Learned estimates of DFT results for possibly hypothetical materials (not first-principles results).

Within ML-r²SCAN, Ir₁₃Y₅ (P-6m2) is found to have a states at Fermi level of 0.7 per eV per atom. N on Te's site in SnTe (Pnma) (in the growth that favours it most) was studied in ML-r2SCAN+rVV10 with HSE06 band edges (remark: further charges may be stable), where its formation energy with Fermi level at valence band top (charge 0) equals 2.5 eV. Within ML-BEEF-vdW, Ni₅In₄Zr₂Er₇ (P1) is found to have a density of 9 g/cm³. Within ML-r²SCAN, Zr₂NiTe₂ (R-3m) is found to have a cohesive energy of 4.9 eV/atom. Hf2RuCu3 (P4mm) was studied in ML-r²SCAN, where its elastic constant (C66) equals 113 GPa. Within ML-r2SCAN+rVV10, β-Mo₂N(001) grown on trigonal magnesium chloride (0001) is found to have an interface dipole of 0.9 eV. B16F18 (C2/c) was studied in ML-r2SCAN+rVV10, where its density equals 2.0 g/cm³. Within ML-r2SCAN+rVV10 with HSE06 band edges, the monoclinic NdCuS₂(110)/cubic aluminum antimonide (110) interface (remark: 4f levels left out) is found to have a conduction offset (film less substrate) of -0.3 eV. Ni₂₇InAl₂GeO₄₈ (R-3) was studied in ML-r²SCAN, where its electron Frohlich coupling equals 0.8. YB2O4Br (P-1) was studied in ML-r²SCAN, where its highest longitudinal phonon frequency at gamma equals 1550 cm-1. O₄H₁₀N₄S₂ (P2₁/c) was studied in ML-r2SCAN+rVV10, where its distance to the next conduction band equals 0.0 eV. ReCu₃TlNO₅ (Cmcm) was studied in ML-r²SCAN, where its largest atomic moment equals 0.4 μB.